Estimated by a model fitted to DFT

hexagonal La2O3 (P-3m1), P substituting for O next to a Li atom at an interstitial site / surrogate HSE06 (remark: shallow levels aren't counted) / energy of the +4/+2 transition above the valence band top 2.27 eV
α-Al2O3, Mn on Al's site next to Y on Al's site / surrogate HSE06 (remark: shallow levels aren't counted) / distance of the -1/-2 level below the conduction band 0.72 eV
4H-SiC, vacancy-mediated Sc_Si (V_Si partner) in the -1 charge state / ML-HSE06 / rate-limiting migration barrier 4.73 eV
β-Ga2O3 (C2/m), La_Ga-Li_Ga complex / estimated HSE06 / binding energy with the Fermi level at the conduction band's bottom 0.31 eV
monoclinic HfO2 (P21/c), nearest-neighbor pair of interstitial F and Na in place of one Hf atom / estimated HSE06 / binding energy of the complex formed via Na_Hf(-1) + F_i(0) → Na_Hf–F_i(-1) 1.61 eV
zinc-blende SiGe, substitutional O on the Si site and a single C atom replacing Si side by side, an ordered alloy / estimated HSE06 / binding energy (positive if they attract) (C_Si(0) + O_Si(-2) → C_Si–O_Si(-2)) 0.33 eV
ZnS (F-43m), Y on Zn moving with a neighbouring V_Zn, q = -1, zinc-blende / estimated HSE06 / activation energy for migration 1.59 eV
zinc-blende InP, nearest-neighbour configuration of Cr at an interstitial site and Se at a site normally held by P / ML-HSE06 / charge-conserving binding energy for Se_P(+1) + Cr_i(+1) → Se_P–Cr_i(+2) -0.33 eV
cubic GaAs, calcium substituting for gallium paired with an extra, interstitial fluorine atom / ML-HSE06 (remark: shallow levels aren't counted) / location of ε(0/-2) above the valence band edge 0.52 eV
ZnO, Bi_i [+3], wurtzite / ML-predicted r2SCAN / diffusion barrier 1.26 eV
MgO (Fm-3m), Nb_Mg + V_Mg complex [+1], rock-salt / ML-estimated r2SCAN / migration barrier 3.53 eV
wurtzite AlN, B on Al's site next to interstitial Fe / ML-HSE06 / reaction energy gain for B_Al(0) + Fe_i(0) + e⁻ → B_Al–Fe_i(-1) 0.92 eV